crystal & space group & case & functional & remark & result \\
\hline
tetragonal B10 Ni14 Sr5 & P4/nmm, no. 129 & - & ML-r²SCAN & - & estimated bandgap 0.00 eV \\
AlAs(110) (F-43m) on top of CsPbCl3(100) (Pm-3m) & - & - & ML-r2SCAN+rVV10 & this method failed a lab check & work of separation (WoS) 0.56 J/m² \\
triclinic O8 Sr2 Ti2 Zr1 & P1, no. 1 & native Sr interstitial & ML-r2SCAN with HSE06 band edges & further charges may be stable & acceptor ionization energy (0/−1) 3.98 eV \\
orthorhombic Au1 In1 Zr2 & Amm2, no. 38 & - & ML-r²SCAN & - & Drude plasma frequency 3.80 eV \\
Al(100) contact to monolayer SnS2 & - & - & ML-r2SCAN+rVV10 & - & rigid work of separation 7.55 J/m² \\
Fe(110) on ZrO2(001) (baddeleyite structure) & - & - & ML-r2SCAN+rVV10 & this method failed a lab check & interfacial cleavage energy 1.93 J/m² \\
monoclinic Mg1 O2 Rb2(100) surface & C2/c, no. 15 & - & ML-r2SCAN+rVV10 & - & E_surf 0.42 J/m² \\
orthorhombic Cu2 O3 Zn1(132) surface & Imm2, no. 44 & - & ML-r²SCAN & - & E_surf 1.06 J/m² \\
tetragonal Ba1 Ca2 O4(100) surface & I4/mmm, no. 139 & - & ML-r²SCAN & - & E_surf 0.55 J/m² \\
Cr solute in Mo at 900 K & - & - & ML-r²SCAN & - & grain boundary segregation free energy -0.37 eV \\
orthorhombic Mg3 Pt2 Y1(010) surface & Pmc2_1, no. 26 & - & ML-r²SCAN & - & E_vac − EF 3.46 eV \\
Fm-3m Co2MnSn(110) on P-6m2 WC(10-10) & - & - & ML-r2SCAN+rVV10 & this method failed a lab check & work of separation (WoS) 4.45 J/m² \\
tetragonal Cu8 Hg5 O16 Sb3 & P4/mmm, no. 123 & - & ML-r2SCAN+U & - & estimated bandgap 0.00 eV \\
Ho3BiS6 & Ia-3 & S on Ho's site, in the growth that favours it most & ML-r2SCAN with HSE06 band edges & further charges may be stable & formation energy with the Fermi level at midgap 1.60 eV \\
monoclinic Br1 Po1 & C2/m, no. 12 & - & ML-r2SCAN+rVV10 & - & heat of formation -0.35 eV per atom \\
orthorhombic Ag1 K1 S1 & Pnma, no. 62 & - & ML-HSE & - & estimated bandgap 3.09 eV \\